Surrogate-model predictions

Formula, Functional, Remark, Result
thorium monophosphide (100) [Fm-3m] with a potassium(110) [Im-3m] overlayer, estimated r2SCAN+rVV10, -, separation work 0.51 J/m²
Pnma HfSi(110) on P-421c Pd4S(100), estimated r2SCAN+rVV10, -, separation work 4.02 J/m²
Pd7Se4(010) [P2_12_12] with a tungsten carbide (10-10) [P-6m2] overlayer, estimated r2SCAN+rVV10, -, separation work 2.61 J/m²
lead titanate (210) [P4mm] with a Mg3NF3(100) [Pm-3m] overlayer, estimated r2SCAN+rVV10, -, separation work 1.61 J/m²
disilicon dinitride oxide (110) [Cmc2_1] with a NbPd3(101) [I4/mmm] overlayer, estimated r2SCAN+rVV10, this method failed a lab check: work of separation, separation work 3.14 J/m²
copper(I) iodide (10-10) [P6_3mc] with an iridium oxide (101) [P4_2/mnm] overlayer, estimated r2SCAN+rVV10, this method failed a lab check: work of separation, separation work 0.75 J/m²
lithium(110) [Im-3m] with an yttrium phosphide (100) [Fm-3m] overlayer, estimated r2SCAN+rVV10, -, separation work 1.11 J/m²
gallium nitride (11-20) [P6_3mc] with a tantalum nitride (10-11) [P-62m] overlayer, estimated r2SCAN+rVV10, this method failed a lab check: work of separation, separation work 2.2 J/m²
tin monoxide (001) [P4/nmm] with a bismuth oxyselenide (101) [I4/mmm] overlayer, estimated r2SCAN+rVV10, -, separation work 0.33 J/m²
gold(I) bromide (001) [P4_2/ncm] with a silver thiophosphate (100) [Pmn2_1] overlayer, estimated r2SCAN+rVV10, -, separation work 0.23 J/m²
zinc oxide (10-10) [P6_3mc] with a Hf2Ge(112) [I4/mcm] overlayer, estimated r2SCAN+rVV10, this method failed a lab check: work of separation, separation work 2.88 J/m²
lithium orthoniobate (110) [I-43m] with an indium(110) [I4/mmm] overlayer, estimated r2SCAN+rVV10, this method failed a lab check: work of separation, separation work 0.51 J/m²
Pm-3m YPt3(110) on Pm-3m Pd3Sn(100), estimated r2SCAN+rVV10, -, separation work 3.67 J/m²
indium antimonide (100) [F-43m] with a silicon(111) [Fd-3m] overlayer, estimated r2SCAN+rVV10, -, separation work 1.83 J/m²
calcium(111) on strontium molybdate(IV) (110), estimated r2SCAN+rVV10, "this method has passed no lab check, and failed one on pairs that react", ideal work of separation (W_sep) 1.86 J/m²
LaPb3(111) [Pm-3m] with a titanium nitride (100) [Fm-3m] overlayer, estimated r2SCAN+rVV10, -, separation work 0.96 J/m²
C2/m HgCdO2(11-1) on P-4m2 HgCdTe2(100) [zincblende (110)], estimated r2SCAN+rVV10, -, separation work 0.73 J/m²
Li2AgSb(110) [F-43m] with an iridium oxide (110) [P4_2/mnm] overlayer, estimated r2SCAN+rVV10, this method failed a lab check: work of separation, separation work 2.55 J/m²
Fddd BaAu2P4(011) on P21/m PbTi3O7(001), estimated r2SCAN+rVV10, -, separation work 0.97 J/m²
NbRu(101) [P4/mmm] with a copper diselenide (010) [Pnnm] overlayer, estimated r2SCAN+rVV10, -, separation work 3.19 J/m²
Gd2BiO2(101) [I4/mmm] with an Y2BiO2(103) [I4/mmm] overlayer, estimated r2SCAN+rVV10, -, separation work 1.25 J/m²
titanium nitride (001) on β-silicon nitride-structured silicon nitride (10−10), estimated r2SCAN+rVV10, this method failed its lab check, ideal work of separation (W_sep) 1.32 J/m²
zinc sulfide (110) [F-43m] with a silicon disulfide (010) [Ibam] overlayer, estimated r2SCAN+rVV10, -, separation work 0.18 J/m²
zinc sulfide (100) [F-43m] with a phosphorus(010) [Cmce] overlayer, estimated r2SCAN+rVV10, -, separation work 0.37 J/m²
calcium iodide (0001) [P-3m1] with a RbTmS2(10-11) [R-3m] overlayer, estimated r2SCAN+rVV10, -, separation work 0.18 J/m²
barium stannate (100) [Pm-3m] with a praseodymium oxychloride (001) [P4/nmm] overlayer, estimated r2SCAN+rVV10, -, separation work 0.66 J/m²
thorium dioxide (110) [Fm-3m] with a diiridium phosphide (110) [Fm-3m] overlayer, estimated r2SCAN+rVV10, this method failed a lab check: work of separation, separation work 1.77 J/m²
Pm-3m YZn(100) on Fm-3m TiC(100), estimated r2SCAN+rVV10, -, separation work 2.68 J/m²
zirconium monosilicide (111) [Cmcm] with a titanium aluminum carbide 312 (0001) [P6_3/mmc] overlayer, estimated r2SCAN+rVV10, -, separation work 3.66 J/m²
nickel(111) on Ti-terminated titanium diboride (0001), estimated r2SCAN+rVV10, "this method has passed no lab check, and failed one on pairs that react", ideal work of separation (W_sep) 5.6 J/m²
Fm-3m Th(111) on Pnma LaYO3(100), estimated r2SCAN+rVV10, this method failed a lab check: work of separation, separation work 1.52 J/m²
LaAsTe(001) [Pnma] with a PrHg(110) [Pm-3m] overlayer, estimated r2SCAN+rVV10, this method failed a lab check: work of separation, separation work 1.24 J/m²